Estimated by a model fitted to DFT

Q: What does ML-predicted r2SCAN+rVV10 give for Hf5Al3N(10-11) (P63/mcm) on a Hf5Ge3(10-11) (P63/mcm) substrate?
A: The separation work is 3.77 J/m².

Q: What does ML-predicted r2SCAN+rVV10 give for Ta2N(0001) (P-31m) on a MoSe2(0001) (P63/mmc) substrate (remark: this method failed a lab check: work of separation)?
A: The separation work is 1.63 J/m².